{"compound": "Pd5B2 deposited on gallium nitride (0001)", "method": "ML-r2SCAN with HSE06 band edges", "remark": "this method failed a lab check", "φ_Bn [eV]": 1.3}
{"compound": "PtGa2 deposited on 3C-SiC(110)", "method": "ML-r2SCAN with HSE06 band edges", "remark": "this method failed a lab check", "φ_Bn [eV]": 0.8}
{"compound": "AuZn deposited on SiGe(110)", "method": "ML-r2SCAN with HSE06 band edges", "remark": "this method failed a lab check", "φ_Bn [eV]": 0.9}
{"compound": "YCu2 on CdSe(000-1)", "method": "ML-r2SCAN with HSE06 band edges", "remark": "this method failed a lab check", "φ_Bn [eV]": -0.2}
{"compound": "NbPd3 deposited on β-Ga2O3(010)", "method": "ML-r2SCAN with HSE06 band edges", "remark": "this method failed a lab check", "φ_Bn [eV]": 0.5}
{"compound": "ZrAg deposited on α-Ga2O3(0001)", "method": "ML-r2SCAN with HSE06 band edges", "remark": "this method failed a lab check", "φ_Bn [eV]": 0.1}
{"compound": "Pd5B2 deposited on germanium(001)", "method": "ML-r2SCAN with HSE06 band edges", "remark": "this method failed a lab check", "φ_Bn [eV]": 0.6}
{"compound": "tantalum hemicarbide deposited on silicon(001), with interfacial In", "method": "ML-r2SCAN with HSE06 band edges", "remark": "this method failed a lab check", "φ_Bn [eV]": 0.4}
{"compound": "lanthanum monogermanide deposited on boron arsenide (001)", "method": "ML-r2SCAN with HSE06 band edges", "remark": "this method failed a lab check", "φ_Bn [eV]": 1.1}
{"compound": "TiCu2Al deposited on aluminum nitride (10-10)", "method": "ML-r2SCAN with HSE06 band edges", "remark": "this method failed a lab check", "φ_Bn [eV]": 2.5}
{"compound": "V3Rh deposited on aluminum phosphide (110)", "method": "ML-r2SCAN with HSE06 band edges", "remark": "this method failed a lab check", "φ_Bn [eV]": 0.7}
{"compound": "Nb5Te4 deposited on InGaAs2(110)", "method": "ML-r2SCAN with HSE06 band edges", "remark": "this method failed a lab check", "φ_Bn [eV]": 0.0}